La2MgO6PtTe5 in P3m1, no. 156, (01-13) surface
functional: ML-r²SCAN
surface energy σ: 0.5 J m-2

In2AuGe in Pmm2, (110) surface
functional: ML-r²SCAN
surface energy σ: 0.5 J m-2

TiMoB2 in Pmc21, (013) surface
functional: ML-r²SCAN
surface energy σ: 3.4 J m-2

CaMg2Se3 in Immm, no. 71, (107) surface
functional: ML-r²SCAN
surface energy σ: 0.4 J m-2

CaZn8 in I4/mmm, no. 139, (110) surface
functional: ML-r²SCAN
surface energy σ: 0.7 J m-2

AcCu2HgSe4 in I-42m, no. 121, (001) surface
functional: ML-r²SCAN
surface energy σ: 0.3 J m-2

Ir2K3O17Rh4 in I-4, no. 82, (001) surface
functional: ML-r2SCAN+rVV10
surface energy σ: 0.5 J m-2

Rh8Y in I4/mmm, no. 139, (110) surface
functional: ML-r²SCAN
surface energy σ: 2.0 J m-2